At the ML-r²SCAN+rVV10 level, a-Al₀.₈La₀.₁₆Si₀.₀₄O₁.₅₂ (remark: a learned potential made the glass) shows a Young's modulus of 124 GPa.
At the ML-r²SCAN+rVV10 level, a-Ti₀.₄₆La₀.₃₁Ta₀.₁₉Nb₀.₀₄O₁.₉₆ (remark: a learned potential made the glass) shows a Young's modulus of 98 GPa.
According to ML-r²SCAN, a-Ti₀.₆B₀.₃₁P₀.₀₉ (remark: a learned potential made the glass; the modulus is about 15% above a fully relaxed glass's) has a Young's modulus of 185 GPa.
At the ML-r²SCAN+rVV10 level, a-Sb₀.₁₆Te₀.₁₃S₀.₇₁ (remark: a learned potential made the glass) shows a Young's modulus of 15.5 GPa.
According to ML-r²SCAN, a-Cr₀.₄₂Ti₀.₀₇Co₀.₀₄B₀.₄₇ (remark: a learned potential made the glass; the modulus is about 15% above a fully relaxed glass's) has a Young's modulus of 256 GPa.
At the ML-r²SCAN+rVV10 level, a-In₀.₀₅S₀.₉₅ (remark: a learned potential made the glass) shows a Young's modulus of 11.5 GPa.
According to ML-r²SCAN, amorphous Ti81Ta19 (remark: a learned potential made the glass; the modulus is about 15% above a fully relaxed glass's) has a Young's modulus of 90 GPa.
At the ML-r²SCAN+rVV10 level, a-La₀.₈₈Zr₀.₁₂O₁.₅₆ (remark: a learned potential made the glass) shows a Young's modulus of 82 GPa.
At the ML-r²SCAN+rVV10 level, a-Si₀.₅₁Ta₀.₄₉O₂.₂₄₅ (remark: a learned potential made the glass) shows a Young's modulus of 73 GPa.
According to ML-r²SCAN, Cu₀.₅₂W₀.₂₂Zr₀.₁₄Al₀.₁₂ metallic glass (remark: a learned potential made the glass; the modulus is about 15% above a fully relaxed glass's) has a Young's modulus of 118 GPa.
According to ML-r²SCAN, a-Ni₀.₆₉Si₀.₂₇N₀.₀₄ (remark: a learned potential made the glass; the modulus is about 15% above a fully relaxed glass's) has a Young's modulus of 133 GPa.
According to ML-r²SCAN+rVV10, a-Zn₀.₆₇Si₀.₂₆W₀.₀₇O₁.₄ (remark: a learned potential made the glass) has a Young's modulus of 79 GPa.